Surrogate-model predictions

Task: estimate the ML-estimated r2SCAN+rVV10 result for cubic Cu(100) grown on orthorhombic YGe(111).
Answer: work of separation 2.33 J/m²

Task: estimate the ML-estimated r2SCAN+rVV10 result for tetragonal AgAlTe$_2$(101) grown on cubic TmNiSb(110).
Answer: work of separation 1.26 J/m²

Q: What does ML-estimated r2SCAN+rVV10 give for Fm-3m HfN(100) on I4/mmm Mn2Au(001)?
A: The work of separation is 3.72 J/m².

Task: estimate the ML-estimated r2SCAN+rVV10 result for cubic Rh(100) grown on orthorhombic RuP$_2$(101) (remark: this method failed a lab check: work of separation).
Answer: work of separation 4.18 J/m²